Rough figures, taken from calculations and perturbed at random.

In this work, the segregation energy (from the interior of Si0.25Ge0.75) for Ge on (001)-oriented Si0.25Ge0.75 with Te occupying Ge or Si lattice sites at the interface (0.79×10¹⁴ per cm²) (remark: the alloy is an ordered stand-in) at the approximate r²SCAN level is about 0.0 eV.
Estimated segregation energy (from the interior of Si) for B replacing Ge or Si at the interface between Si0.5Ge0.5 and the Si(111) substrate (0.65×10¹⁴ per cm²) (remark: the alloy is an ordered stand-in) (approximate r²SCAN): about -0.29 eV.
[approximate HSE06] The segregation energy (from the interior of Al0.5Ga0.5As) for Fe_Al or Fe_Ga at the Al0.5Ga0.5As/GaAs(001) interface (1.56×10¹⁴ per cm²) is -0.07 eV.
The approximate r²SCAN result for the segregation energy (from the interior of Ge) of Te in place of Ge or Si at the interface of Ge on Si(110) (0.8×10¹⁴ per cm²) is about 0.04 eV.
With exchange and correlation described by approximate r²SCAN, the segregation energy (from the interior of Al0.25Ga0.75N) for In_Al or In_Ga at the Al0.25Ga0.75N/GaN(0001) interface (0.71×10¹⁴ per cm²) is about 0.03 eV.
This section concerns Zn replacing Ge or Si at the interface between Si0.5Ge0.5 and the Si(111) substrate (0.65×10¹⁴ per cm²) (remark: the alloy is an ordered stand-in), whose segregation energy (from the interior of Si) in approximate r²SCAN is about -0.46 eV.
Applied to Tl in place of Ge or Si at the interface of Si0.5Ge0.5 on Ge(001) (1.55×10¹⁴ per cm²) (remark: the alloy is an ordered stand-in), approximate HSE06 gives the segregation energy (from the interior of Si0.5Ge0.5) as -0.2 eV.
